formula & space group & case & method & remark & acceptor ionization energy (−/0) [eV] \\
\hline
AgMgAsO4 & I-4 & N on O's site & ML-DD-RSH-CAM & further charges may be stable & 3.97 \\
BeSnAs2 & I-42d & C on As's site & ML-r2SCAN with HSE06 band edges & further charges may be stable & 0.01 \\
LaS2 & Pnma & Tb on S's site & ML-r2SCAN with HSE06 band edges & further charges may be stable; 4f levels left out & 1.28 \\
Sr₂GeO₄ & Fddd & N dopant on an O site & ML-r2SCAN with HSE06 band edges & further charges may be stable & 2.93 \\
Hf₃Tl₂Ag₆Se₂S₈ & P-1 & S on the Se site & ML-r2SCAN with HSE06 band edges & further charges may be stable & 1.84 \\
AgPS & Pnma & Gd dopant on a S site & ML-DD-RSH-CAM & further charges may be stable; 4f levels left out & 0.66 \\
Ca₂TeSe & P6₃/mmc & Ca vacancy & ML-HSE06 hybrid DFT & further charges may be stable & 0.23 \\
LaV₂O₆(IO₃) & Pbcm & Si dopant on a vanadium site & ML-r2SCAN with HSE06 band edges & further charges may be stable & 1.42 \\